Estimated by a model fitted to DFT

{"formula": "NbB (010)/Pd (001) interface", "xc": "ML-predicted r²SCAN+rVV10", "remark": "this method has passed no lab check, and failed one on pairs that react", "interface separation energy [J/m2]": 4.85}
{"formula": "film of Hf3Ge (110) on LaGaO3 (100)", "xc": "ML-predicted r²SCAN+rVV10", "remark": "this method failed a lab check: work of separation", "work of separation per unit area [J/m2]": 3.07}
{"formula": "film of NdCd (110) on Sr2PdO3 (001)", "xc": "ML-predicted r²SCAN+rVV10", "remark": "this method failed a lab check: work of separation", "work of separation per unit area [J/m2]": 1.47}
{"formula": "P63/mmc Lu(10-11) on P4/mcc NbTe4(100)", "xc": "ML-predicted r²SCAN+rVV10", "work of separation per unit area [J/m2]": 2.48}
{"formula": "P4/mbm V3B2(100) on Fm-3m Rh(110)", "xc": "ML-predicted r²SCAN+rVV10", "work of separation per unit area [J/m2]": 6.2}
{"formula": "film of Hf (10-11) on Ni3Sn4 (001)", "xc": "ML-predicted r²SCAN+rVV10", "work of separation per unit area [J/m2]": 3.36}
{"formula": "film of Si (111) on MgV2O6 (001)", "xc": "ML-predicted r²SCAN+rVV10", "work of separation per unit area [J/m2]": 1.38}
{"formula": "film of NbGa3 (001) on PrAlO3 (01-12)", "xc": "ML-predicted r²SCAN+rVV10", "remark": "this method failed a lab check: work of separation", "work of separation per unit area [J/m2]": 1.44}
{"formula": "film of Au (111) on BaSnO3 (110)", "xc": "ML-predicted r²SCAN+rVV10", "remark": "this method failed a lab check: work of separation", "work of separation per unit area [J/m2]": 1.02}
{"formula": "film of Nb4O5 (101) on Tc (10-10)", "xc": "ML-predicted r²SCAN+rVV10", "work of separation per unit area [J/m2]": 2.77}
{"formula": "film of HgI2 (001) on Cu2CdSnTe4 (001)", "xc": "ML-predicted r²SCAN+rVV10", "work of separation per unit area [J/m2]": 0.29}
{"formula": "film of DyH2 (110) on Tm (10-10)", "xc": "ML-predicted r²SCAN+rVV10", "work of separation per unit area [J/m2]": 1.79}
{"formula": "film of PtGe (101) on Pb (111)", "xc": "ML-predicted r²SCAN+rVV10", "work of separation per unit area [J/m2]": 1.69}
{"formula": "film of RbO (011) on CaMgC2O6 (10-11)", "xc": "ML-predicted r²SCAN+rVV10", "work of separation per unit area [J/m2]": 0.64}
{"formula": "film of PtSb (10-10) on Ti3AlC (100)", "xc": "ML-predicted r²SCAN+rVV10", "work of separation per unit area [J/m2]": 2.44}
{"formula": "film of Mo3Al2C (100) on PdGa (100)", "xc": "ML-predicted r²SCAN+rVV10", "work of separation per unit area [J/m2]": 3.17}